Estimated by a model fitted to DFT

{"compound": "NbRu(101)/TiSe(10-10)", "method": "estimated r2SCAN+rVV10", "work of separation (WoS) [J/m2]": 2.53}
{"compound": "V3B2(201)/Ge(110)", "method": "estimated r2SCAN+rVV10", "remark": "this method failed a lab check: work of separation", "work of separation (WoS) [J/m2]": 3.07}
{"compound": "RbTbSe2(0001)/CaMg2Sb2(0001)", "method": "estimated r2SCAN+rVV10", "work of separation (WoS) [J/m2]": 0.25}
{"compound": "P-6m2 WC(11-20) on P4/nmm AgLaOS(001)", "method": "estimated r2SCAN+rVV10", "remark": "this method failed a lab check: work of separation", "work of separation (WoS) [J/m2]": 2.15}
{"compound": "Ti5Se4(100)/HfC(100)", "method": "estimated r2SCAN+rVV10", "work of separation (WoS) [J/m2]": 0.85}
{"compound": "Cu2SnTe3(010)/TmMg(110)", "method": "estimated r2SCAN+rVV10", "work of separation (WoS) [J/m2]": 1.93}
{"compound": "Cr(100)/NdSe(100)", "method": "estimated r2SCAN+rVV10", "work of separation (WoS) [J/m2]": 1.62}
{"compound": "HoTe(100)/TiAl3(001)", "method": "estimated r2SCAN+rVV10", "work of separation (WoS) [J/m2]": 1.6}
{"compound": "Na(110)/Ho(10-10)", "method": "estimated r2SCAN+rVV10", "work of separation (WoS) [J/m2]": 0.99}
{"compound": "Li(100)/CaMg2Bi2(0001)", "method": "estimated r2SCAN+rVV10", "remark": "this method failed a lab check: work of separation", "work of separation (WoS) [J/m2]": 1.05}
{"compound": "DyH2(111)/CaIr2P2(0001)", "method": "estimated r2SCAN+rVV10", "remark": "this method failed a lab check: work of separation", "work of separation (WoS) [J/m2]": 2.03}
{"compound": "KLaO2(10-14)/KF(100)", "method": "estimated r2SCAN+rVV10", "work of separation (WoS) [J/m2]": 0.8}
{"compound": "P4/mmm BaNb7O9(001) on I4/mmm Ca2ZnN2(001)", "method": "estimated r2SCAN+rVV10", "remark": "this method failed a lab check: work of separation", "work of separation (WoS) [J/m2]": 1.27}
{"compound": "Cu2HgSiTe4(001)/AlSb(100)", "method": "estimated r2SCAN+rVV10", "work of separation (WoS) [J/m2]": 1.61}
{"compound": "rhombohedral BaTiO3(11-20)/MgMoN2(10-12)", "method": "estimated r2SCAN+rVV10", "work of separation (WoS) [J/m2]": 1.1}
{"compound": "Fe(100)/LaZn(100)", "method": "estimated r2SCAN+rVV10", "work of separation (WoS) [J/m2]": 3.07}
{"compound": "Zr5Te4(100)/LuMg(110)", "method": "estimated r2SCAN+rVV10", "work of separation (WoS) [J/m2]": 1.4}
{"compound": "F-43m BeS(110) on R-3 MgTiO3(0001)", "method": "estimated r2SCAN+rVV10", "work of separation (WoS) [J/m2]": 0.4}
{"compound": "VNi3(001)/ScPt3(100)", "method": "estimated r2SCAN+rVV10", "work of separation (WoS) [J/m2]": 5.02}
{"compound": "Ta(110)/Ag2BaSnSe4(010)", "method": "estimated r2SCAN+rVV10", "remark": "this method failed a lab check: work of separation", "work of separation (WoS) [J/m2]": 2.4}
{"compound": "FeCo(110)/Ge(100)", "method": "estimated r2SCAN+rVV10", "remark": "this method failed a lab check: work of separation", "work of separation (WoS) [J/m2]": 2.8}
{"compound": "Nb3Ge(100)/Mo(100)", "method": "estimated r2SCAN+rVV10", "work of separation (WoS) [J/m2]": 5.08}
{"compound": "rhombohedral GeTe(11-20)/CuInO2(01-12)", "method": "estimated r2SCAN+rVV10", "work of separation (WoS) [J/m2]": 0.77}
{"compound": "GaAs(111)B/SnTe(111)", "method": "estimated r2SCAN+rVV10", "work of separation (WoS) [J/m2]": 0.84}
{"compound": "Pd(110)/Si3Ge(112) [diamond structure (110)]", "method": "estimated r2SCAN+rVV10", "remark": "this method failed a lab check: work of separation", "work of separation (WoS) [J/m2]": 4.55}
{"compound": "Im-3m Nb(100) on Fd-3m Si(110)", "method": "estimated r2SCAN+rVV10", "remark": "this method failed a lab check: work of separation", "work of separation (WoS) [J/m2]": 4.23}
{"compound": "Al(001)/Pt-terminated PtCoO2(0001) (delafossite structure) stack", "method": "estimated r2SCAN+rVV10", "remark": "this method has passed no lab check, and failed one on pairs that react", "interfacial cleavage energy [J/m2]": 5.99}
{"compound": "R-3c Ni3C(01-12) on Cmcm TiSi2(001)", "method": "estimated r2SCAN+rVV10", "work of separation (WoS) [J/m2]": 4.04}
{"compound": "NbIr3(100)/Nb(111)", "method": "estimated r2SCAN+rVV10", "work of separation (WoS) [J/m2]": 5.29}
{"compound": "Au(100)/ZrRh3(111)", "method": "estimated r2SCAN+rVV10", "work of separation (WoS) [J/m2]": 3.4}
{"compound": "P4/mmm TiAl(101) on I4/mmm Sr4As2O(001)", "method": "estimated r2SCAN+rVV10", "remark": "this method failed a lab check: work of separation", "work of separation (WoS) [J/m2]": 1.28}
{"compound": "HfTe2(0001)/Nb2AlC(0001)", "method": "estimated r2SCAN+rVV10", "work of separation (WoS) [J/m2]": 1.69}